Machine-learning estimates, not calculations

compound; functional; remark; W_sep [J m-2]
rutile IrO2(101)/monoclinic Ca3V2O8(100); ML-r2SCAN+rVV10; this method failed a lab check: work of separation; 1.07
cubic TiPtGe(110)/orthorhombic NiFe2O4(100) [spinel (110)]; ML-r2SCAN+rVV10; -; 2.82
rhombohedral GaF3(0001)/trigonal CaMg2N2(0001); ML-r2SCAN+rVV10; -; 0.91
cubic ScB12(110)/rutile RuO2(100); ML-r2SCAN+rVV10; -; 4.23
rutile RuO2(110)/marcasite-type OsSb2(110); ML-r2SCAN+rVV10; this method failed a lab check: work of separation; 1.21
cubic SrPd2(100)/cubic LiCl(100); ML-r2SCAN+rVV10; this method failed a lab check: work of separation; 0.52
Fd-3m Fe3O4(100) on Pbca PdSe2(001); ML-r2SCAN+rVV10; this method failed a lab check: work of separation; 0.97
Ca(001) coating on BiOCl(001); ML-r2SCAN+rVV10; this method failed a lab check: a work of adhesion's change between two substrates; 0.82
Fd-3m HfMo2(110) on Immm LiC(011); ML-r2SCAN+rVV10; this method failed a lab check: work of separation; 2.17
WC-type MoP(10-11)/α-Pa(110); ML-r2SCAN+rVV10; -; 4.14
hexagonal LaGa2(0001)/tetragonal La2O2Te(102); ML-r2SCAN+rVV10; this method failed a lab check: work of separation; 1.16
tetragonal CuAu(001)/rhombohedral RbTmS2(10-14); ML-r2SCAN+rVV10; this method failed a lab check: work of separation; 1.41